Estimates, from a fitted model

# ML-estimated atomic volume [Å³]; ML-estimated thermal conductivity [W/(m K)]; ML-estimated linear expansion coefficient [10⁻⁶/K]; ML-estimated Debye temperature Θ_D [kelvin]; ML-estimated rigidity modulus [GPa]
ZrCdCl6: 27.0, 1.15, 24.5, 179, 9
SnAs6P2H16O6: 13.11, 1.48, 22.9, 232, 7.8
Sr3Lu4O9: 15.07, 2.34, 9.1, 373, 64
Bi2SnBr6O: 30.6, 0.399, 24.5, 128, 10
GdPtSb: 23.6, 2.81, 9.9, 252, 53
GaH4C6S2Cl4O: 17.23, 1.79, 24.1, 197, 5.2
YH3C2O5: 10.46, 2.22, 18.4, 385, 21
Sc17Ni4: 21.4, 2.53, 12.7, 298, 24
Ca2Mn2CoTe2O2 [I4/mmm]: 18.84, 2.04, 15.6, 232, 31
In0.1Y0.9Cu3O6H6Cl3: 11.80, 2.25, 13.1, 352, 22
ReRb8Br6N2: 34.9, 0.68, 33.3, 130, 7.4
KGd2Co3Sb5S14: 22.2, 0.85, 15.3, 245, 23
Tb8CrSe13Cl: 23.5, 0.80, 13.6, 232, 32
Ce2Ti7Cl2O17: 13.24, 2.60, 8.2, 458, 52
Sr2SiSe4: 28.0, 0.94, 15.8, 214, 18
Zn8Pt5: 14.75, 77, 13.8, 291, 54
SeH6O2SBr4: 17.57, 0.72, 32.3, 167, 5.5
SmFeSi4: 15.81, 6.8, 10.7, 516, 90
BaCuCl4: 26.0, 0.94, 20.5, 191, 10
KHTeOBr4: 27.4, 0.461, 35.9, 135, 6.2
BBrF6 [P2_1/c]: 14.45, 1.42, 35.0, 198, 7.1
Gd3Fe: 26.9, 3.62, 13.6, 182, 22
K3VF7 [P4/mbm]: 16.02, 1.12, 25.4, 298, 15
K0.5Cs0.5O2: 21.5, 1.04, 34.5, 169, 6.8
CaAg2Ge3O8 [P4_332]: 12.90, 2.08, 8.5, 366, 38
ErGaSb2: 25.3, 13.9, 12.6, 228, 30
LiGe2O: 15.95, 7.1, 16.4, 343, 32
Na2La2Yb2SeO10 [P2_1/c]: 13.78, 2.14, 11.2, 391, 51
Ti12S25H2: 19.19, 1.94, 17.4, 318, 24
In0.7Ga0.3N: 14.09, 31.4, 4.5, 443, 70
Rb5Fe3F14: 16.11, 2.17, 24.0, 277, 18
Pd3I2OF12: 15.08, 1.30, 21.6, 191, 12